README: all listed values are machine-learned estimates of what the stated method would give and should not be cited as calculations or measurements. Some random noise has been added.

We consider an interstitial Zr atom located at the Si(111)/NbCr2 (relaxed from COD 1524739) boundary (remark: an idealized interface), for which the ML-estimated r2SCAN dopant segregation energy (positive if the dopant prefers the semiconductor interior to every interface site) is about -2.7 eV.
Here the interface segregation energy for Sb occupying one Ge site sitting between the amorphous Tm0.9Zn0.1O1.45 film and the Ge(001) surface (remark: an idealized interface; a learned potential made the glass) is given by ML-estimated r2SCAN as -1.3 eV.
In this work, the relaxed interfacial work of separation for a layer of In(101) on a substrate of Hf-ended orthorhombic perovskite-type SrHfO3(101) with B at a coverage of 0.57 ML sandwiched between them (remark: this method failed a lab check: a work of adhesion's change between two substrates) at the ML-estimated r2SCAN+rVV10 level is about 0.9 J/m².
We consider Mg(0001) on V-ended V3Si(001) (A15 structure) with a sheet density of 6.4e14 Si atoms per cm² where the two meet (remark: this method has passed no lab check, and failed one on pairs that react), for which the ML-estimated r2SCAN+rVV10 relaxed separation work is 1.96 J/m2.
Next is substitutional Ru on the Ge site next to substitutional Sn on the Si site in SiGe, ordered as zinc blende (the real alloy is random), where ML-estimated HSE06 puts the neutral complex binding energy at about 0.1 eV.
At the ML-estimated r2SCAN+rVV10 level, the interfacial work of separation for Ru(0001) deposited over 10.3 atoms/nm² of S on B-ended aluminium diboride-type ZrB2(0001) (remark: this method has passed no lab check, and failed one on pairs that react) is 0.9 J/m2.
At the ML-estimated HSE06 level, the defect-pair binding energy (all species neutral, positive for attraction) for a pair of adjacent defects in InP comprising the Li_In substitutional defect and Cl at an interstitial site is about 1.5 eV.
